These calculated values have been blurred a little, so none is exact.

Q: What is the approximate r2SCAN impurity energy at the interface relative to the Si interior for interstitial lithium at the interface of germanium grown on (110)-oriented silicon (1.59×10¹⁴ per cm²)? A: -0.08 eV.
Method: approximate r2SCAN; property: energy of segregation to the interface from within Si₀.₅Ge₀.₅; structure: Be in place of Ge or Si at the interface of Si0.5Ge0.5 on Si(110) (1.19×10¹⁴ per cm²) (remark: the alloy is an ordered stand-in); value: about 0.1 eV.
The approximate r2SCAN value of the energy of segregation to the interface from within AlAs for interfacial As-site Sb in the AlAs/GaAs(001) heterostructure (1.56×10¹⁴ per cm²) is -0.3 eV.
The energy of segregation to the interface from within In₀.₅Al₀.₅As that approximate HSE06 assigns to interfacial As-site Se in the In₀.₅Al₀.₅As/In₀.₅Ga₀.₅As(001) heterostructure (1.44×10¹⁴ per cm²) is about -0.1 eV.
In the approximate HSE06 description of substitutional Zn on Ge or Si sites at the Ge/Si₀.₂₅Ge₀.₇₅(001) interface (1.59×10¹⁴ per cm²) (remark: the alloy is an ordered stand-in), the impurity energy at the interface relative to the Ge interior is 0.0 eV.
For Te substituting for As or P at the In₀.₅Ga₀.₅P/GaAs(001) interface (1.56×10¹⁴ per cm²), the energy of segregation to the interface from within GaAs at the approximate HSE06 level of theory is 0.0 eV.
The approximate r2SCAN data give the energy of segregation to the interface from within GaN for In₀.₂₅Ga₀.₇₅N on GaN(0001) with F incorporated interstitially at the interface (2.85×10¹⁴ per cm²) as -0.6 eV.
Evaluating the energy of segregation to the interface from within In₀.₂₅Ga₀.₇₅N for In₀.₂₅Ga₀.₇₅N on GaN(0001) with Cu incorporated interstitially at the interface (2.85×10¹⁴ per cm²) with approximate r2SCAN gives 0.0 eV.
In the approximate HSE06 description of interfacial Sb-site N in the InAs/GaSb(001) heterostructure (1.33×10¹⁴ per cm²), the energy of segregation to the interface from within GaSb is -0.29 eV.
